These calculated values have been blurred a little, so none is exact

Formula  Space group  System  Theory  Remark  Result
4H-SiC  P63mc  F on C's site next to a vacancy of Si  approximate HSE06  v_Si can rearrange into a lower defect  binding energy (positive if they attract) (F_C(+2) + v_Si(0) → F_C–v_Si(+2)) 4.37 eV
monoclinic HfO2  P21/c  Lu on Hf's site next to N on O's site  approximate HSE06  the host may rearrange around Lu_Hf–N_O(+2); the host may rearrange around Lu_Hf–N_O(+1)  transition level above valence band (+2/+1) 1.2 eV
α-alumina  No. 167  gallium-on-aluminum substitution neighboring a nitrogen-on-oxygen substitution (Ga_Al–N_O)  approximate HSE06  -  transition level above valence band (+2/+1) 1.39 eV
zinc-blende ZnS  No. 216  ruthenium diffusing interstitially, doubly positive  approximate r2SCAN  If the spin changes on the way, to 2 unpaired electrons, the barrier in r2SCAN in the smaller cell could be as low as 1.80 eV; If the spin changes on the way, to 4 unpaired electrons, the barrier in r2SCAN could be as low as 1.71 eV; If the spin changes on the way, to 4 unpaired electrons, the barrier in HSE06 could be as low as 1.87 eV  migration barrier (in all three dimensions) 2.24 eV
diamond cubic silicon  No. 227  sulfur at a substitutional site neighboring an oxygen interstitial (S_Si–Oᵢ)  approximate HSE06  -  binding energy (positive if they attract) (Fermi level at mid-gap) 0.42 eV
zinc-blende indium phosphide  No. 216  selenium-on-phosphorus substitution neighboring a selenium-on-phosphorus substitution (Se_P–Se_P)  approximate HSE06  -  binding energy (positive if they attract) (Se_P(+1) + Se_P(+1) → Se_P–Se_P(+2)) -0.14 eV
low quartz (silica)  -  carbon-on-oxygen substitution neighboring a sodium interstitial (C_O–Naᵢ)  approximate HSE06  -  binding energy (positive if they attract) (Fermi level at mid-gap) 0.56 eV
hafnon (hafnium silicate)  -  aluminum-on-silicon substitution neighboring a fluorine-on-oxygen substitution (Al_Si–F_O)  approximate HSE06  -  transition level above valence band (+1/0) 0.01 eV
rock-salt magnesium oxide  -  gallium-on-magnesium substitution neighboring a gallium-on-magnesium substitution (Ga_Mg–Ga_Mg)  approximate HSE06  -  transition level above valence band (0/-2) 5.78 eV
hexagonal lanthanum oxide  No. 164  tin diffusing interstitially, net charge 0  approximate HSE06  -  migration barrier (within the (0 0 1) plane) 0.91 eV
cubic yttrium oxide  -  fluorine-on-oxygen substitution neighboring a germanium-on-yttrium substitution (F_O–Ge_Y)  approximate HSE06  -  binding energy (positive if they attract) (Fermi level at mid-gap) 0.07 eV
orthorhombic disilicon dinitride oxide  No. 36  zirconium diffusing interstitially, doubly positive, unpaired electrons: 2  approximate r2SCAN  -  migration barrier (along [0 0 1]) 1.44 eV
monoclinic ZrO2  P21/c  N on O's site next to Sc on Zr's site  approximate HSE06  the host may rearrange around N_O(+3)  binding energy (positive if they attract) (N_O(+3) + Sc_Zr(-1) → N_O–Sc_Zr(+2)) 1.23 eV
ordered zinc-blende SiGe  No. 216  phosphorus diffusing interstitially, singly positive  approximate r2SCAN  -  migration barrier (in all three dimensions) 0.16 eV
h-boron nitride  No. 194  boron-on-nitrogen antisite neighboring a hydrogen interstitial (B_N–Hᵢ)  approximate HSE06  -  transition level below conduction band (+1/0) 4.65 eV
cubic diamond (carbon)  -  beryllium at a substitutional site neighboring a lattice vacancy (Be_C–V_C)  approximate HSE06  Be_C–v_C(-3) may not be converged  binding energy (positive if they attract) (Fermi level at the conduction band's bottom) 0.5 eV